Estimated by a model fitted to DFT

α-quartz SiO2, Nb occupying one Si site and the Ga_Si substitutional defect on neighbouring sites by estimated HSE06 → complex binding energy, Ga_Si(0) + Nb_Si(+1) → Ga_Si–Nb_Si(+1) 0.4 eV
monoclinic ZrO2 (P21/c), Sc_Zr-W_Zr complex by ML-estimated HSE06 → binding energy (positive if they attract) (Sc_Zr(-1) + W_Zr(+1) → Sc_Zr–W_Zr(0)) 0.31 eV
3C-SiC, S_C-Li_i pair by ML-estimated HSE06 → E_B (neutral) -0.4 eV
theta-Al2O3, Nb_Al substitution beside substitutional Na on the Al sublattice by ML-predicted HSE06 (remark: shallow levels aren't counted) → CBM-referenced depth of ε(0/-1) 2.34 eV
monoclinic HfO2, Te_O substitution next to interstitial Li by ML-predicted HSE06 (remark: shallow levels aren't counted) → ε(+7/+5) − E_V 0.68 eV
zinc-blende SiGe (F-43m), complex of Sb replacing a Si atom and a F_i interstitial, an ordered alloy by estimated HSE06 → binding energy of the 0 complex 0.41 eV
MgO, Y_Mg bound to a nearest-neighbour Mg vacancy in charge state -1, rock-salt by surrogate r2SCAN → diffusion barrier 2.81 eV
tetragonal GeO2, C on Ge's site next to Mn on Ge's site by ML-predicted HSE06 (remark: shallow levels aren't counted) → ε(+2/+1) − E_V 0.53 eV
fluorite-type CoSi2, C_Co bound to a nearest-neighbour Co vacancy by ML-estimated r2SCAN → long-range migration barrier 3.13 eV
SrTiO3 (I4/mcm), +3 state of interstitial W atoms, tetragonal by ML-estimated HSE06 → energy barrier for diffusion (excluding formation) 2.08 eV
c-Si, substitutional Al on the Si site next to Au on the Si sublattice by ML-estimated HSE06 → complex binding energy, Al_Si(-1) + Au_Si(0) → Al_Si–Au_Si(-1) 0.71 eV
crystalline InGaZnO4, with Ga and Zn ordered in rows, Ag on Zn's site next to B on Zn's site by surrogate HSE06 → binding energy (positive if they attract) (Ag_Zn(+1) + B_Zn(+1) → Ag_Zn–B_Zn(+2)) 0.13 eV